Predictions of a model fitted to DFT for materials that may not exist

CaIrRbRhS$_7$Ta in P2$_1$/c, No. 14 was studied in ML-r2SCAN+rVV10, where its hole mass equals 2.25 m₀.
Cu3ZnS4 in I-42m was studied in ML-r2SCAN+rVV10, where its shear modulus G equals 20.6 GPa.
Within ML-r2SCAN, F$_{10}$Gd$_3$Rb in Fm$\bar{3}$m, No. 225 is found to have a shear modulus G of 38.3 GPa.
Within ML-r2SCAN with HSE06's shift, amorphous Si$_{0.53}$B$_{0.41}$Al$_{0.06}$O$_{1.77}$ (remark: a learned potential made the glass; this method failed a lab check) is found to have an estimated Tauc band gap of 7.97 eV.
Within ML-r2SCAN, Ge$_2$Hf$_4$MnTa$_2$ in P4$_2$/nmc, No. 137 is found to have a formation energy from the elements of -0.38 eV/atom.
S on Ga's site in Ga2GeS in I-42d was studied in ML-HSE06 (remark: further charges may be stable), where its (+1/0) level relative to the valence band maximum equals 0.17 eV.
Ca$_4$PuS$_5$ in I4/mmm, No. 139 was studied in ML-PBEsol, where its resistivity ρ at 300 K equals 55 μΩ·cm.
Within ML-r2SCAN+rVV10, the Au (111)/RhSi (001) interface (remark: this method failed a lab check) is found to have an ideal work of separation (W$_{sep}$) of 2.27 J m⁻².